Estimated by a model fitted to DFT

When the Na-on-Hf substitution and an interstitial F atom side by side in monoclinic HfO2 is calculated with estimated HSE06 (remark: shallow levels aren't counted), the -2/-4 level below the conduction band minimum is 3.24 eV.

When a single Ni interstitial in the first coordination shell of the Ti_Si substitutional defect in 4H-SiC is calculated with ML-predicted HSE06 (remark: shallow levels aren't counted), the E(0/-1) − E_VBM is 2.76 eV.

When a nearest-neighbor pair of substitutional gallium on the oxygen sublattice and an arsenic atom occupying a zirconium site in monoclinic ZrO2 is calculated with ML-predicted HSE06, the stabilization energy of the pair in As_Zr(-1) + Ga_O(-2) → As_Zr–Ga_O(-3) is 1.17 eV.

We ran estimated HSE06 on Se on the O site paired with an extra, interstitial Mn atom in rutile SnO2 and found that its binding energy (positive if they attract) (Se_O(+2) + Mn_i(+4) → Se_O–Mn_i(+6)) is -1.45 eV.

We ran ML-predicted HSE06 on a Te atom occupying a N site paired with Zr replacing a Si atom in beta-Si3N4 (remark: shallow levels aren't counted) and found that its transition level above valence band (0/-1) is 4.35 eV.

When a complex of C at an O site and a Sn_Zn substitution in wurtzite ZnO (P63mc) is calculated with ML-predicted HSE06, the binding energy for E_F pinned at the valence band's top is -1.7 eV.

We ran surrogate HSE06 on the C_i defect adjacent to Li at an interstitial site in α-Al2O3 and found that its complex binding energy, C_i(+1) + Li_i(+1) → C_i–Li_i(+2) is -0.09 eV.

When barium in place of one hafnium atom next to a nitrogen interstitial in Hf0.5Zr0.5O2 in hafnia's polar orthorhombic form, with Hf and Zr in alternate (001) planes is calculated with surrogate HSE06, the binding energy (positive if they attract) (Ba_Hf(0) + N_i(+2) → Ba_Hf–N_i(+2)) is 1.04 eV.

When substitutional Ti on the Ga site paired with one Si atom in place of a host Ga atom at nearest-neighbour distance in 3C-GaP is calculated with ML-predicted HSE06 (remark: shallow levels aren't counted), the (+1/0) level measured from the valence band maximum is 1.53 eV.

We ran ML-estimated r2SCAN on mobile interstitial Cu carrying total charge 0 in MgO (Fm-3m) (rock-salt) and found that its activation energy for migration is 0.32 eV.

We ran ML-HSE06 on Ga substituting for Si next to the Zn_Si substitutional defect in zinc-blende SiGe (an ordered alloy) (remark: shallow levels aren't counted) and found that its -1/-2 ionization level above the VBM is 0.36 eV.

We ran estimated HSE06 on a complex of substitutional Te on the O sublattice and a Mn atom at an interstitial site in rutile GeO2 (remark: shallow levels aren't counted) and found that its thermodynamic charge transition level (+3/+2) from the valence band is 1.28 eV.

When Si migration by the vacancy mechanism in TiN (Fm-3m) (rock-salt, on N's site, paired with a vacancy of N) is calculated with ML-r2SCAN, the migration enthalpy is 4.03 eV.

We ran ML-predicted HSE06 on the C interstitial and the Re-on-Si substitution on neighbouring sites in hafnon (HfSiO4) (remark: shallow levels aren't counted) and found that its ε(-2/-3) − E_V is 6.26 eV.

We ran surrogate HSE06 on interstitial F with charge +1 in germanium and found that its migration enthalpy is 1.64 eV.

We ran estimated r2SCAN on substitutional S on the Nb sublattice diffusing with a Nb vacancy in Nb (bcc) and found that its hopping barrier for long-range diffusion is 1.08 eV.

When the Sc_In-F_i pair in ZB InP is calculated with estimated HSE06, the fixed-charge binding energy for Sc_In(0) + F_i(+1) → Sc_In–F_i(+1) is 0.38 eV.

When Si on Y's site next to interstitial Ni in bixbyite Y2O3 is calculated with ML-HSE06 (remark: shallow levels aren't counted), the energy of the +3/+2 transition above the valence band top is 1.81 eV.

We ran ML-predicted HSE06 on the Ca_Zr-Ni_i complex in zircon, ZrSiO4 and found that its association energy for Ca_Zr(-2) + Ni_i(0) → Ca_Zr–Ni_i(-2) is 0.39 eV.

We ran estimated HSE06 on iron at a gallium site paired with iron substituting for gallium in β-Ga2O3 (remark: shallow levels aren't counted) and found that its transition level above valence band (0/-1) is 3.83 eV.

We ran surrogate r2SCAN on interstitial Cu carrying total charge +1 in WSe2 (P63/mmc) (bulk 2H) and found that its migration barrier is 0.63 eV.

When the Be_i-Li_i complex in wurtzite GaN is calculated with ML-HSE06 (remark: shallow levels aren't counted), the transition level above valence band (+3/+1) is 2.88 eV.

We ran estimated HSE06 on B in interstitial configuration in charge state -1 in LaAlO3 (rhombohedral) and found that its diffusion barrier is 1.96 eV.

We ran estimated HSE06 on P on O's site next to S on O's site in α-quartz SiO2 (P3221) and found that its complex binding energy for total charge -1 is 0.55 eV.

When a complex of F at a S site and Ta on the W site in 2H-WS2 (P63/mmc) is calculated with estimated HSE06, the complex binding energy for total charge 0 is 0.96 eV.

When the nearest-neighbour pair of B at a site normally held by Si and Ag at a site normally held by Si in orthorhombic Si2N2O is calculated with estimated HSE06, the fixed-charge binding energy (q = 0) is 1.21 eV.

We ran estimated HSE06 on Hf on Zn's site next to interstitial Be in sphalerite ZnSe and found that its complex binding energy, Hf_Zn(+1) + Be_i(0) → Hf_Zn–Be_i(+1) is 0.54 eV.

We ran surrogate HSE06 on the Al_La-Sb_La complex in hexagonal La2O3 and found that its complex binding energy, Al_La(0) + Sb_La(0) → Al_La–Sb_La(0) is 0.33 eV.

When Sb occupying one Ti site as a nearest neighbour of Ag occupying one Ti site in anatase TiO2 is calculated with ML-estimated HSE06, the binding energy of the neutral pair is 2.72 eV.

We ran estimated HSE06 on a complex of Sb replacing a Zn atom and substitutional Zr on the Zn sublattice in InGaZnO4 (P2/m) (an ordered alloy) (remark: shallow levels aren't counted) and found that its +5/+3 charge-state transition energy above the VBM is 1.53 eV.

When Li on Si's site next to a vacancy of Si in Si-I is calculated with estimated HSE06 (remark: shallow levels aren't counted), the transition level below conduction band (-1/-2) is 0.07 eV.

When a complex of P on the Te site and an extra, interstitial Be atom in zinc-blende ZnTe is calculated with ML-predicted HSE06, the binding energy evaluated at mid-gap is 1.24 eV.